Surrogate-model predictions

compound; case; theory; result
wurtzite GaN; nearest-neighbor Li_Ga–Zr_Ga pair; surrogate HSE06; binding energy (positive if they attract) (Li_Ga(-1) + Zr_Ga(+1) → Li_Ga–Zr_Ga(0)) 0.74 eV
m-HfO₂; nearest-neighbor Ca_Hf–Mn_Hf pair; ML-HSE06; binding energy (positive if they attract) (Ca_Hf(-2) + Mn_Hf(-1) → Ca_Hf–Mn_Hf(-3)) -0.13 eV